To the reader: each result here is what a machine-learned model estimates the named functional would give, not a calculation or measurement. Some random noise has been added.

The ML-estimated HSE06 prediction for the neutral-pair binding energy (positive when the pair is more stable than its separate neutral parts) of Ge (Fd-3m) with substitutional Se on the Ge site sitting right next to substitutional Au on the Ge site is about 1.6 eV.
For the overall cluster binding energy (all species neutral, positive when more stable than the fully separated parts) for a single Al3GaV defect in Si, the ML-estimated HSE06 value is 4.7 eV.
The value we adopt for the ML-estimated HSE06 defect-defect binding energy of a defect pair in SiGe, ordered as zinc blende (the real alloy is random) with an extra Ta atom between lattice sites next to an extra Fe atom between lattice sites (remark: all defects neutral) is 1.2 eV.
Evaluating the neutral-interstitial binding energy for an extra Fe atom between lattice sites held at a single Zn2V defect in Ge with ML-estimated HSE06 gives 2.4 eV.
The neutral-pair binding energy obtained with ML-estimated HSE06 for the nearest-neighbour pair of interstitial O and a single Na atom replacing Si in Si is about 1.6 eV.
ML-estimated HSE06 | a complex of a single Ba atom replacing Ge and the B_i defect at nearest-neighbour separation in SiGe, ordered as zinc blende (the real alloy is random) | neutral-state binding energy | 3.4 eV
We consider the 1NN complex of the Ag interstitial with Na substituting for Si in SiGe, ordered as zinc blende (the real alloy is random), for which the ML-estimated HSE06 pair stabilization energy (energy saved by combining two neutral defects into a neutral complex) is about 3.1 eV.
When a pair of adjacent defects in germanium comprising a substitutional Pt atom and interstitial Pt is treated with ML-estimated HSE06, the binding energy (separated minus paired, all defects neutral) is 1.3 eV.
The ML-estimated HSE06 number for the binding energy (separated minus paired, all defects neutral) of a defect pair in germanium with substitutional Mo next to one S atom in place of a host Ge atom is 1.8 eV.
Entry for one Mg atom in place of a host Si atom with substitutional Y on the Ge site as its nearest neighbour in SiGe (F-43m): ML-estimated HSE06 neutral-pair binding energy = 2.28 eV.
For a system consisting of a single Al3V defect in Si (Fd-3m) after capturing Na at an interstitial site (remark: all defects neutral), the ML-estimated HSE06 stepwise interstitial binding energy is 1.7 eV.
